crystal  space group  functional  direct optical absorption onset E$_{onset}$ at 1 μm⁻¹ [eV]
Cl$_{4}$KNa$_{2}$Tl  P2/m  ML-r²SCAN+rVV10 shifted to the HSE06 gap  4.9
NdYAmRuO<sub>6</sub>  No. 1  ML-r²SCAN shifted to the HSE06 gap  1.7
NbO$_{4}$Tl  P2/c  ML-r²SCAN shifted to the HSE06 gap  3.9
AlCuBi<sub>2</sub>Se<sub>5</sub>  Cmc2<sub>1</sub>, #36  ML-r²SCAN+rVV10 shifted to the HSE06 gap  1.6
SrV(BO3)2  P-1  ML-r²SCAN+U shifted to the HSE06 gap  3.0
Ac$_{2}$MoO$_{6}$  C2/c  ML-r²SCAN shifted to the HSE06 gap  4.3
BaRbS$_{4}$V  P2$_{1}$/m  ML-r²SCAN+rVV10 shifted to the HSE06 gap  2.6
CsNaLiCl3  Cmcm  ML-r²SCAN+rVV10 shifted to the HSE06 gap  6.7
Ba$_{2}$Se$_{3}$Zn  Pnma  ML-r²SCAN+rVV10 shifted to the HSE06 gap  2.9
AgCl$_{2}$GaI$_{2}$  P1  ML-r²SCAN+rVV10 shifted to the HSE06 gap  3.9
potassium tetrachlorocobaltate (K$_{2}$CoCl$_{4}$)  Pnma  ML-r²SCAN+U+rVV10 shifted to the HSE06 gap  4.8
TlRh(SO4)2  C2/m  ML-r²SCAN shifted to the HSE06 gap  3.8
CrLu$_{3}$O$_{7}$  C222$_{1}$  ML-r²SCAN+U shifted to the HSE06 gap  1.5
La2SiCl2  P-3m1  ML-r²SCAN+rVV10 shifted to the HSE06 gap  0.8
Ca$_{6}$Cu$_{3}$Hf$_{3}$Se$_{13}$Te$_{2}$Tl$_{3}$  P$\bar{1}$  ML-r²SCAN shifted to the HSE06 gap  1.9
SnSb6Se10  R-3m  ML-r²SCAN+rVV10 shifted to the HSE06 gap  0.7
LiVO3  P213  ML-r²SCAN shifted to the HSE06 gap  4.9
Pb3O(LuO3)F  Pbcm  ML-r²SCAN+rVV10 shifted to the HSE06 gap  3.4
CaFe(PO4)2  P-1  ML-r²SCAN+U shifted to the HSE06 gap  1.6
F$_{8}$Nb$_{4}$O  P$\bar{1}$  ML-r²SCAN+U shifted to the HSE06 gap  1.5
AgAl$_{2}$Br$_{8}$Na  R$\bar{3}$  ML-r²SCAN+rVV10 shifted to the HSE06 gap  5.2
Ag$_{2}$Ga$_{2}$SSe$_{3}$  C2  ML-r²SCAN+rVV10 shifted to the HSE06 gap  1.8
F$_{19}$O$_{5}$Re$_{6}$  Cm  ML-r²SCAN+U+rVV10 shifted to the HSE06 gap  1.2
N$_{2}$NaTa  R$\bar{3}$m  ML-r²SCAN shifted to the HSE06 gap  2.8
KSnF4  P21/c  ML-r²SCAN shifted to the HSE06 gap  4.9
Be$_{3}$BiClF$_{12}$O$_{2}$  P2/c  ML-r²SCAN+rVV10 shifted to the HSE06 gap  5.1
AgAlOSe  P4/nmm  ML-r²SCAN shifted to the HSE06 gap  1.5
O$_{4}$Rb$_{3}$SeY  P$\bar{1}$  ML-r²SCAN shifted to the HSE06 gap  4.1
Rb2La2CeS6  C2/m  ML-r²SCAN+rVV10 shifted to the HSE06 gap  2.8
C$_{12}$H$_{15}$ClO$_{3}$S  C2  ML-r²SCAN shifted to the HSE06 gap  5.0
Br$_{8}$Cl$_{8}$In$_{2}$K$_{7}$LiYb  R$\bar{3}$  ML-r²SCAN+rVV10 shifted to the HSE06 gap  1.7
AcCo$_{2}$O$_{8}$V  I$\bar{4}$m2  ML-r²SCAN+U shifted to the HSE06 gap  2.4